Estimates, from a fitted model

Columns: ML-estimated band-gap energy [eV]; ML-estimated melting point T_m [K]; ML-estimated formation enthalpy per atom [eV/at.]; ML-estimated bulk modulus B [GPa]; ML-estimated volume per atom [Å³]
Tl2AgIBr2 is 2.45 607 -0.67 22.0 31.3
KAgS is 1.87 1075 -0.79 32.6 24.4
SnZr₀.₃₂Ti₀.₆₈Se₃ is 0.69 1128 -0.95 32.3 24.5
SrSi₁.₈₅Ge₀.₁₅B₂O₈ is 7.12 1573 -3.05 96 11.08
Mn0.582Mg0.388Ga1.98O4 is 3.78 1866 -2.36 182 10.83
NaBr₀.₈₅I₀.₁₅ is 6.25 976 -1.79 19.8 28.1
SrHo₄V₂O₁₂ is 3.18 1934 -3.40 119 13.39
Rb₂Si(PS₃)₂ is 2.88 798 -0.85 15.7 26.5